# Estimates from a network trained on simulations for possibly hypothetical materials

Q: What does an ML model of a dielectric-dependent hybrid + SOC give for the PbTiO₃/BaZrO₃ interface grown on AgSbO₃(001) (remark: this method failed a lab check)?
A: The conduction band offset of the second layer with respect to the first layer is 1.43 eV.

Q: What does ML-r2SCAN+rVV10 with HSE06 band edges give for the Pb(110)–1L-MoTe₂ interface (remark: this method failed a lab check)?
A: The electron Schottky barrier is 0.42 eV.